Estimated by a model fitted to DFT

Calculations on Fe_Ga-O_As in zincblende gallium arsenide (space group F-43m, cubic) with surrogate HSE yield a complex binding energy (Fe_Ga⁻ + O_As⁻ → (Fe_Ga–O_As)²⁻, energy cost of separating the pair) of 0.28 eV.